Estimates from a network trained on simulations for known or invented materials:

Zr dissolved in Co (hcp) at 600 K by ML-DFT (r2SCAN) -> free energy of segregation to grain boundaries -0.90 eV
Mn solute in Rh at 400 K by ML-DFT (r2SCAN) -> free energy of segregation to grain boundaries -0.14 eV
Ir solute in Al at 450 K by ML-DFT (r2SCAN) -> free energy of segregation to grain boundaries -0.63 eV
In solute in Al at 650 K by ML-DFT (r2SCAN) -> free energy of segregation to grain boundaries -0.50 eV